formula  space group  theory  electron effective mass for density of states calculations [m_0]
BiCoO(AsO₄)  P2₁/c, #14  ML-r2SCAN+U  2.04
Ba₂InNpO₆  I4/m, #87  ML-r2SCAN+U  18.5
CaZnH₄  Ama2, #40  ML-DFT (r2SCAN)  1.07
PaVCl₆  Ima2, #46  ML-r2SCAN+U+rVV10  11.7
LaBa₃N₃  P6₃/mmc, #194  ML-DFT (r2SCAN)  0.62
Rb₄Ru₂H₇P₄O₁₈  P2₁/c, #14  ML-DFT (r2SCAN)  16.1
CsIn2GaF6  P-1  ML-DFT (r2SCAN)  1.19
Cs₈Mn₇CrCl₁₄F₁₃  I4/mmm, #139  ML-r2SCAN+U  6.9
SrTiW(PO₄)₃  P2, #3  ML-r2SCAN+U  13.0
P₂H₁₂CuCl₈O₈  C2/c, #15  ML-r2SCAN+rVV10  15.2
ScPS4  Pnna  ML-r2SCAN+rVV10  2.61
ZrNi₃FeO₈  C2/m, #12  ML-r2SCAN+U  2.42
NaSrI3  P-6  ML-r2SCAN+rVV10  0.84
BaMg₅As₄  P3̄m1, #164  ML-r2SCAN+rVV10  1.17
Ac₄FeO₆  R3̄c, #167  ML-r2SCAN+U  1.32
ZnO₂  Pbca, #61  ML-r2SCAN+rVV10  3.6
NaFeCl₃  Cmcm, #63  ML-r2SCAN+U  14.3
LiCu2PS4  I-42m  ML-DFT (r2SCAN)  1.92
C₄H₈BF₄As₅  P1̄, #2  ML-r2SCAN+rVV10  2.32
NaTlHfF₆  P3̄1c, #163  ML-DFT (r2SCAN)  1.17
Ti₃W(PO₄)₆  R3, #146  ML-r2SCAN+U  14.8
ScGaTe3  R3m  ML-r2SCAN+rVV10  0.58
C₂₈H₂₆N₄NiO₄  P1̄, #2  ML-r2SCAN+rVV10  6.1
Sr₂AsPuO₆  Fm3̄m, #225  ML-r2SCAN+U  3.8